Machine-learning estimates, not calculations

ErMg(110) with a NbGa3(112) overlayer
functional: ML-estimated r²SCAN+rVV10
work of interfacial separation: 2.63 J/m²

TiO2(101) [I41/amd] with a CsF(110) overlayer
functional: ML-estimated r²SCAN+rVV10
work of interfacial separation: 0.84 J/m²

Sn(110) with a NdMg2(111) overlayer
functional: ML-estimated r²SCAN+rVV10
work of interfacial separation: 2.17 J/m²

TiH2(101) with a Pd2B(010) overlayer
functional: ML-estimated r²SCAN+rVV10
work of interfacial separation: 2.17 J/m²

LiTl(100) with a HfSi(110) overlayer
functional: ML-estimated r²SCAN+rVV10
work of interfacial separation: 1.43 J/m²

P-3m1 Ta2C(10-10) on I-42m Cu2CdSiTe4(001)
functional: ML-estimated r²SCAN+rVV10
remark: this method failed a lab check: work of separation
work of interfacial separation: 2.86 J/m²

YCuO2(11-22) with a LaMg(100) overlayer
functional: ML-estimated r²SCAN+rVV10
remark: this method failed a lab check: work of separation
work of interfacial separation: 1.9 J/m²

HfO2(001) [Pbca] with a PtAl(100) overlayer
functional: ML-estimated r²SCAN+rVV10
remark: this method failed a lab check: work of separation
work of interfacial separation: 1.65 J/m²

Sr(001)/MgCO3(10−14) (calcite type)
functional: ML-estimated r²SCAN+rVV10
remark: this method failed a lab check: a work of adhesion's change between two substrates
work of separation (WoS): 0.63 J/m²

Au(100) with a PrMg2(111) overlayer
functional: ML-estimated r²SCAN+rVV10
work of interfacial separation: 2.95 J/m²

HfS2(0001) with a MgV2O6(001) overlayer
functional: ML-estimated r²SCAN+rVV10
work of interfacial separation: 0.26 J/m²

HfS2(0001) with a LaMg2(111) overlayer
functional: ML-estimated r²SCAN+rVV10
remark: this method failed a lab check: work of separation
work of interfacial separation: 1.61 J/m²